Estimates, from a fitted model

For each compound: ML-estimated nanoindentation hardness [GPa]; ML-estimated formation enthalpy [eV/atom]
Pb2Sc2Te2S3 = 1.51, -1.23
ScNi3C = 7.0, -0.40
Zr0.95Hf0.05C0.96 = 25.4, -1.07
LiYb2Y = 0.59, -0.05
Ti0.9Nb0.1C = 31.1, -0.96
Al6N (space group R-3m, rhombohedral) = 4.64, -0.22
Zr0.97Ge0.03 = 2.18, -0.15
Hf3C2 = 12.8, -0.99
CdH2 = 1.34, 0.17
Ni5GeB2 (space group I4/mcm, tetragonal) = 10.2, -0.34
Cr5SiB2 = 15.4, -0.38
Ta3Ge4 = 8.5, -0.30
KLuBaS3 = 2.04, -2.21
ZrSi2Sn (space group Fm-3m, cubic) = 5.8, -0.47
ZrTiCrVPrC5 = 18.5, -0.58
Co2CuGe = 5.1, -0.10